Calculated results with some random noise added

1. beta-gallium sesquioxide, S-Zn pair (S(O)–Zn(Ga)): approximate hybrid DFT (HSE06) (remark: S_O(+4) may not be converged; the host may rearrange around S_O(+4)) binding energy (positive if they attract) (S_O(+4) + Zn_Ga(-1) → S_O–Zn_Ga(+3)) 2.15 eV
2. w-aluminium nitride, Ca-S pair (Ca(Al)–S(N)): approximate hybrid DFT (HSE06) binding energy (positive if they attract) (Ca_Al(+1) + S_N(+1) → Ca_Al–S_N(+2)) -0.45 eV
3. monoclinic hafnium zirconate (HfZrO4) (Pc), Y-H pair (Y(Hf)–H(i)), chemically ordered alloy: approximate hybrid DFT (HSE06) binding energy (positive if they attract) (Fermi level at mid-gap) 0.51 eV
4. cubic yttrium sesquioxide, F-Hf pair (F(O)–Hf(Y)): approximate hybrid DFT (HSE06) binding energy (positive if they attract) (F_O(-1) + Hf_Y(0) → F_O–Hf_Y(-1)) -0.22 eV
5. zinc-blende gallium monoarsenide (F-43m), B-vacancy pair (B(Ga)–Va(As)): approximate hybrid DFT (HSE06) (remark: the host may rearrange around B_Ga–v_As(-1); B_Ga–v_As can rearrange into a lower defect; v_As can rearrange into a lower defect) binding energy (positive if they attract) (Fermi level at the conduction band's bottom) -0.31 eV
6. 4H-carborundum, F-Ge pair (F(C)–Ge(Si)): approximate hybrid DFT (HSE06) binding energy (positive if they attract) (between neutral defects) 0.82 eV
7. wurtzite gallium mononitride, Cd-In pair (Cd(Ga)–In(Ga)): approximate hybrid DFT (HSE06) binding energy (positive if they attract) (Cd_Ga(0) + In_Ga(0) → Cd_Ga–In_Ga(0)) 0.26 eV
8. m-hafnium(IV) oxide, Sn-Sr pair (Sn(Hf)–Sr(Hf)): approximate hybrid DFT (HSE06) (remark: the host may rearrange around Sn_Hf–Sr_Hf(+1); a lower state of Sn_Hf–Sr_Hf(+1) may be missing; the host may rearrange around Sr_Hf(+1)) binding energy (positive if they attract) (Sn_Hf(0) + Sr_Hf(+1) → Sn_Hf–Sr_Hf(+1)) 0.25 eV
9. zinc-blende SiGe (F-43m), vacancy of Si next to interstitial F, an ordered alloy: approximate hybrid DFT (HSE06) (remark: v_Si–F_i(+1) can rearrange into a lower defect; F_i(+1) can rearrange into a lower defect; F_i can rearrange into a lower defect) binding energy (positive if they attract) (v_Si(0) + F_i(+1) → v_Si–F_i(+1)) 1.42 eV
10. tungstenite (tungsten(IV) sulfide) (P6_3/mmc), Mo-vacancy pair (Mo(W)–Va(S)): approximate hybrid DFT (HSE06) binding energy (positive if they attract) (between neutral defects) -0.34 eV
11. sapphire (aluminum(III) oxide), Ge-La pair (Ge(Al)–La(Al)): approximate hybrid DFT (HSE06) (remark: some electrons of Ge_Al–La_Al(-3) may be the host's own; some electrons of Ge_Al(-3) may be the host's own) binding energy (positive if they attract) (Ge_Al(-3) + La_Al(0) → Ge_Al–La_Al(-3)) 1.32 eV
12. zinc-blende InP (F-43m), Cd on In's site next to interstitial H: approximate hybrid DFT (HSE06) binding energy (positive if they attract) (between neutral defects) 2.03 eV
13. tetragonal hafnium(IV) silicate (HfSiO4) (I4_1/amd), N-H pair (N(O)–H(i)): approximate hybrid DFT (HSE06) binding energy (positive if they attract) (N_O(+1) + H_i(+1) → N_O–H_i(+2)) 0.72 eV
14. baddeleyite (zirconium(IV) oxide), Ge-La pair (Ge(Zr)–La(Zr)): approximate hybrid DFT (HSE06) binding energy (positive if they attract) (between neutral defects) 1.09 eV
15. bixbyite diindium trioxide, N-Si pair (N(O)–Si(In)): approximate hybrid DFT (HSE06) (remark: the host may rearrange around N_O–Si_In(+2)) binding energy (positive if they attract) (N_O(+1) + Si_In(+1) → N_O–Si_In(+2)) 1.11 eV
16. quartz (silicon(IV) oxide) (P3_221), As-N pair (As(Si)–N(O)): approximate hybrid DFT (HSE06) binding energy (positive if they attract) (As_Si(+1) + N_O(-1) → As_Si–N_O(0)) 2.93 eV
17. cassiterite (tin(IV) oxide), In-vacancy pair (In(Sn)–Va(O)): approximate hybrid DFT (HSE06) binding energy (positive if they attract) (between neutral defects) 2.9 eV
18. zinc-blende cadmium(II) telluride, As-As pair (As(Te)–As(Te)): approximate hybrid DFT (HSE06) (remark: the host may rearrange around As_Te(+1)) binding energy (positive if they attract) (Fermi level at the valence band's top) 0.31 eV
19. diamond cubic elemental silicon, Sn-Te pair (Sn(Si)–Te(Si)): approximate hybrid DFT (HSE06) binding energy (positive if they attract) (between neutral defects) -0.27 eV
20. diamond-cubic germanium (Fd-3m), vacancy-Li pair (Va(Ge)–Li(i)): approximate hybrid DFT (HSE06) (remark: the atom fills the vacancy) binding energy (positive if they attract) (v_Ge(-2) + Li_i(+1) → v_Ge–Li_i(-1)) 1.25 eV
21. CuAu-I ordered InGaAs2, Be-Te pair (Be(Ga)–Te(As)), chemically ordered alloy: approximate hybrid DFT (HSE06) binding energy (positive if they attract) (Be_Ga(-1) + Te_As(+1) → Be_Ga–Te_As(0)) 0.4 eV
22. hexagonal lanthanum sesquioxide (P-3m1), Al-vacancy pair (Al(La)–Va(O)): approximate hybrid DFT (HSE06) binding energy (positive if they attract) (between neutral defects) 0.35 eV
23. rhombohedral perovskite lanthanum aluminium oxide, Mg-Mg pair (Mg(Al)–Mg(Al)): approximate hybrid DFT (HSE06) (remark: the host may rearrange around Mg_Al–Mg_Al(0)) binding energy (positive if they attract) (between neutral defects) 0.57 eV
24. hexagonal germanium(IV) oxide, Al-vacancy pair (Al(Ge)–Va(O)): approximate hybrid DFT (HSE06) binding energy (positive if they attract) (Al_Ge(-1) + v_O(+2) → Al_Ge–v_O(+1)) 1.66 eV
25. C (Fd-3m), Sn on C's site next to a vacancy of C: approximate hybrid DFT (HSE06) binding energy (positive if they attract) (between neutral defects) 9.8 eV
26. zinc-blende GaP (F-43m), Mg on Ga's site next to interstitial H: approximate hybrid DFT (HSE06) binding energy (positive if they attract) (Mg_Ga(-1) + H_i(-1) → Mg_Ga–H_i(-2)) -0.07 eV
27. h-BN (P63/mmc), C on B's site next to C on B's site: approximate hybrid DFT (HSE06) binding energy (positive if they attract) (C_B(-1) + C_B(0) → C_B–C_B(-1)) 0.44 eV